ML-r²SCAN predicts that Sr2NiAuAl4 (space group Amm2, #38) has a spectral reflectance R(λ) at 650 nm of 48.4 %.